Predictions of a model fitted to DFT (not first-principles results)

Task: estimate the ML-HSE06 result for Fe3O3As (P63/m).
Answer: estimated E_gap 0.87 eV

Task: estimate the ML-r²SCAN result for Sr2Ag4PdSn3 (P-4m2).
Answer: bulk elastic modulus 62 GPa

Q: What does ML-r²SCAN give for the (11-2) face of Ba2MgZrGe2 (C2/m)?
A: The E_vac − EF is 2.69 eV.

Task: estimate the ML-r²SCAN+rVV10 result for the MoSSe monolayer (Se side down)/In(001) interface.
Answer: work of separation without relaxation 0.41 J/m2

Task: estimate the ML-r²SCANh result for Hf3SnO8 (P2/m) (remark: without LO-TO splitting).
Answer: maximum zone-center phonon frequency (no LO-TO splitting) 783 1/cm

Q: What does ML-r²SCAN give for amorphous Si63La37 oxynitride with 50% N (remark: a learned potential made the glass)?
A: The DC dielectric constant is 15.1.

Q: What does ML-r²SCAN+U give for FeAu2BiO4 (P2/m)?
A: The bulk elastic modulus is 126 GPa.

Task: estimate the ML-r²SCAN result for Na4LaGa3Si8O24 (I41/a) (remark: without LO-TO splitting).
Answer: maximum zone-center phonon frequency (no LO-TO splitting) 1140 1/cm

Q: What does ML-HSE06 give for a missing O atom (v_O) in Sr2FeHO3 (P4/nmm) (remark: further charges may be stable)?
A: The (+/0) level relative to the valence band maximum is 2.15 eV.

Task: estimate the ML-r²SCAN+rVV10 result for the (110) face of CdGaAlSiAs4 (P-421m).
Answer: surface energy 0.80 J/m2

Task: estimate the ML-r²SCAN+rVV10 result for the (101) face of Mg3Zn2Se5 (C2).
Answer: valence band maximum below the vacuum level 6.31 eV

Task: estimate the ML-r²SCAN with hybrid band edges result for amorphous Hf0.9Sc0.1O1.95 in contact with 4H-SiC (remark: a learned potential made the glass; this method failed a lab check).
Answer: electron injection barrier 0.86 eV

Task: estimate the ML-r²SCAN result for Pd2Si on N-terminated diamond(110).
Answer: energy per unit interface area 5.07 J/m2

Task: estimate the ML-r²SCAN+rVV10 with HSE06 band edges result for Pm-3m TbHg(111) on Pnma Sb2Se3(100) (remark: this method failed a lab check; 4f levels left out).
Answer: n-type Schottky barrier 0.41 eV

Q: What does ML-r²SCAN give for Hf6BPt2 (P-62m)?
A: The shear modulus G is 52 GPa.

Q: What does ML-r²SCAN+rVV10 give for the h-BN monolayer/TiS2 interface?
A: The work of separation without relaxation is 0.27 J/m2.

Q: What does ML-r²SCAN+rVV10 give for P63mc GaSb(10-10) covered by Pnma Mg2SiO4(100) (remark: this method failed a lab check)?
A: The W_sep is 0.62 J/m2.

Task: estimate the ML-r²SCAN result for Cu2MgSiSeS3 (Cm).
Answer: isotopically pure average lattice thermal conductivity at room temperature (r2SCAN, BTE) 5.5 W/mK

Task: estimate the ML-HSE06 result for an In atom occupying a Cd lattice site (In_Cd) in copper cadmium germanium sulfide (Pmn21) (remark: further charges may be stable).
Answer: (+/0) level relative to the valence band maximum 1.58 eV

Task: estimate the ML-r²SCAN result for Y5AgAl2 (I4/mcm).
Answer: unscreened plasma frequency 1.82 eV

Task: estimate the ML-r²SCAN result for Pd3Ge2 (P-3m1).
Answer: bulk elastic modulus 142 GPa

Q: What does ML-r²SCAN+rVV10 give for In6Ga4Se25 (C2/m)?
A: The shear modulus G is 14.1 GPa.

Q: What does ML-r²SCAN give for the (210) face of Zn2Si (Pnma)?
A: The N adsorption energy (r2SCAN) is -0.27 eV.

Q: What does ML-r²SCAN give for AlH2P3O10 (P21/c)?
A: The hole effective mass is 9.7 m0.

Task: estimate the ML-r²SCAN+rVV10 with HSE06 band edges result for Fdd2 PdF4(110)/Pnnm FeP2(010).
Answer: VBO (PdF4 − FeP2) -0.85 eV

Task: estimate the ML-r²SCAN+rVV10 with HSE06 band edges result for I41/amd YSi2(001) on Fm-3m BaS(100) (remark: this method failed a lab check).
Answer: n-type Schottky barrier 0.93 eV

Q: What does ML-r²SCAN give for Ca and Li on each other's sites in LiCa4B3N6 (Im-3m) (charge: 0)?
A: The antisite pair formation energy (nearby sites) is 1.43 eV.

Q: What does ML-HSE06 give for LiCuMg5NiO8 (Immm)?
A: The estimated E_gap is 1.67 eV.

Task: estimate the ML-r²SCAN+U result for La4Co6Te2PtO20 (P-1).
Answer: electron effective mass 4.3 m0

Task: estimate the ML-r²SCAN+rVV10 with HSE06 band edges result for a P63/mmc Er(0001)/P63mc ZnO(0001)A stack (remark: this method failed a lab check; 4f levels left out).
Answer: n-type Schottky barrier 0.14 eV

Q: What does ML-HSE06 + spin-orbit coupling give for the In0.1875Al0.0625Ga0.75As–Al0.625Ga0.375As0.75P0.25 heterointerface, pseudomorphic on AlAs(001) (remark: this method failed a lab check)?
A: The CBO (Al0.625Ga0.375As0.75P0.25 − In0.1875Al0.0625Ga0.75As) is 0.32 eV.

Q: What does ML-r²SCAN+rVV10 give for Ca2Zr2O5Cl2 (I4/mmm)?
A: The hole effective mass is 1.81 m0.